{"formula": "potassium cadmium phosphide (K₄CdP₂)", "sg": "R-3m", "xc": "ML-r²SCAN+rVV10 and r²SCAN", "electron polaron binding energy [meV]": 31}
{"formula": "LiSiSeN", "sg": "Pca21", "xc": "ML-DFT (r2SCAN)", "electron polaron binding energy [meV]": 73}
{"formula": "rubidium neptunium fluoride (Rb₂NpF₆)", "sg": "Cmcm", "xc": "ML-DFT (r2SCAN)", "electron polaron binding energy [meV]": 286}
{"formula": "Ca₄BiPS", "sg": "P-4m2", "xc": "ML-r²SCAN+rVV10 and r²SCAN", "electron polaron binding energy [meV]": 28}